Estimated by a model fitted to DFT

interface between lithium (110) and zirconium carbide (110) by ML-estimated r2SCAN+rVV10 (remark: this method has passed no lab check, and failed one on pairs that react) → work of separation 2.35 J m⁻²
lead sulfide (100) [Fm-3m]/KSnAs (10-10) [P63mc] by ML-estimated r2SCAN+rVV10 → work of separation 0.56 J m⁻²